Calculated results with some random noise added

Compound & Symmetry & Case & Method & Remark & Result \\
\hline
gallium nitride & - & C$_{\mathrm{Ga}}$-As$_{\mathrm{N}}$ & approximate hybrid DFT (HSE06) & As_N–C_Ga(+1) can rearrange into a lower defect; As_N–C_Ga can rearrange into a lower defect & pair binding energy for neutral pair from neutral constituents (positive = bound) 1.38 eV \\
alpha-alumina & R$\bar{3}$c & Zr$_{\mathrm{Al}}$-Zn$_{\mathrm{Al}}$ & approximate hybrid DFT (HSE06) & - & pair binding energy for Zn$_{\mathrm{Al}}^{-1}$ + Zr$_{\mathrm{Al}}^{+1}$ → (Zn$_{\mathrm{Al}}$-Zr$_{\mathrm{Al}}$)$^{0}$ (positive = bound) 1.17 eV \\
polar orthorhombic hafnium oxide & Pca2$_1$ & V$_{\mathrm{O}}$-C$_{\mathrm{O}}$ & approximate hybrid DFT (HSE06) & - & pair binding energy for C$_{\mathrm{O}}^{-2}$ + V$_{\mathrm{O}}^{0}$ → (C$_{\mathrm{O}}$-V$_{\mathrm{O}}$)$^{-2}$ (positive = bound) 0.28 eV \\
4H-silicon carbide & P6$_3$mc & F$_{\mathrm{i}}$-Ga$_{\mathrm{Si}}$ & approximate hybrid DFT (HSE06) & - & pair binding energy for p-type limit, E$_F$ = E$_v$ (positive = bound) -0.05 eV \\
monoclinic ordered Hf$_{0.5}$Zr$_{0.5}$O$_2$ & Pc & V$_{\mathrm{O}}$-C$_{\mathrm{O}}$, an ordered alloy & approximate hybrid DFT (HSE06) & - & pair binding energy for C$_{\mathrm{O}}^{0}$ + V$_{\mathrm{O}}^{+2}$ → (C$_{\mathrm{O}}$-V$_{\mathrm{O}}$)$^{+2}$ (positive = bound) 1.34 eV \\